Estimated by a model fitted to DFT

Crystal  Method  Remark  W_sep [J/m2]
Fm-3m Th(100) on Pm-3m K3AuO(100)  surrogate r²SCAN+rVV10  this method failed a lab check: work of separation  0.85
Co2MnSi (111) grown on GeSe (100)  surrogate r²SCAN+rVV10  this method failed a lab check: work of separation  2.36
NaScO2 (10-14) grown on Ca3GeO (121)  surrogate r²SCAN+rVV10  -  0.62
hexagonal C (0001) grown on ScNiSb (110)  surrogate r²SCAN+rVV10  this method failed a lab check: work of separation  0.39
Ge (111) grown on Rb2Te (111)  surrogate r²SCAN+rVV10  -  0.5
Nb3Al2C (100) grown on YB2 (10-11)  surrogate r²SCAN+rVV10  -  3.94
Ta2O5 (110) (B-type pentoxide type) covered by Tl (0001)  surrogate r²SCAN+rVV10  this method failed a lab check: a work of adhesion's change between two substrates  0.67
Fm-3m LaBi(100) on P-4m2 InGaP2(112) [zincblende (110)]  surrogate r²SCAN+rVV10  this method failed a lab check: work of separation  0.81